Estimates for ideal, clean interfaces

{"formula": "Mo₂N(001) (I4₁/amd) grown on Ir(111) (Fm3̄m)", "xc": "surrogate r2SCAN+rVV10", "W_sep [J/m²]": 4.4}
{"formula": "BaMg₂Bi₂(101̄1) (P3̄m1) grown on Ag₂O(100) (Pn3̄m)", "xc": "surrogate r2SCAN+rVV10", "W_sep [J/m²]": 2}
{"formula": "Cu(110) (Fm3̄m) grown on Cr₅B₃(101) (I4/mcm)", "xc": "surrogate r2SCAN+rVV10", "W_sep [J/m²]": 4.1}
{"formula": "Ti₂N(110) (P4₂/mnm) grown on Sr₃SnO(110) (Pm3̄m)", "xc": "surrogate r2SCAN+rVV10", "W_sep [J/m²]": 1.7}
{"formula": "Ag₃Sn(100) (Pmmn) grown on Al₄CO₄(110) (Cmc2₁)", "xc": "surrogate r2SCAN+rVV10", "remark": "this method failed a lab check: work of separation", "W_sep [J/m²]": 0.5}
{"formula": "Sn(110) (I4₁/amd) grown on As₂Te₃(201) (C2/m)", "xc": "surrogate r2SCAN+rVV10", "remark": "this method failed a lab check: work of separation", "W_sep [J/m²]": 0.5}
{"formula": "P63/mmc Tl(0001) on F-43m ZnTe(110)", "xc": "surrogate r2SCAN+rVV10", "remark": "this method failed a lab check: work of separation", "W_sep [J/m²]": 0.4}
{"formula": "I-42d ZnSnP2(110) on F-43m SiGe(110)", "xc": "surrogate r2SCAN+rVV10", "W_sep [J/m²]": 2.5}